Surrogate-model predictions

Calculations on a film of cubic Na (100) on tetragonal Ca$_2$ZnN$_2$ (001) with estimated r2SCAN+rVV10 (remark: this method failed a lab check: work of separation) yield a work of separation W$_{sep}$ of 0.54 J m-2.
With estimated r2SCAN+rVV10, we obtain for a film of orthorhombic DyCl$_3$ (001) on orthorhombic SrSnO$_3$ (010) a work of separation W$_{sep}$ of 0.36 J m-2.
Calculations on a film of orthorhombic ScGe (010) on tetragonal Ba$_2$PbO$_4$ (112) with estimated r2SCAN+rVV10 (remark: this method failed a lab check: work of separation) yield a work of separation W$_{sep}$ of 2.77 J m-2.
With estimated r2SCAN+rVV10, we obtain for a film of orthorhombic Cu$_2$SnTe$_3$ (010) on orthorhombic LaRh (111) a work of separation W$_{sep}$ of 1.83 J m-2.
Calculations on a film of cubic TiRe (111) on monoclinic MoO$_2$ (010) with estimated r2SCAN+rVV10 yield a work of separation W$_{sep}$ of 2.95 J m-2.
With estimated r2SCAN+rVV10, we obtain for a film of cubic ZnSe (110) on cubic NaH (100) a work of separation W$_{sep}$ of 0.49 J m-2.
With estimated r2SCAN+rVV10, we obtain for a film of tetragonal CaCrO$_4$ (100) on hexagonal CaAgP (10-10) a work of separation W$_{sep}$ of 1.02 J m-2.
With estimated r2SCAN+rVV10, we obtain for a film of orthorhombic Zr$_2$Se (100) on hexagonal ZrTe (10-10) a work of separation W$_{sep}$ of 0.87 J m-2.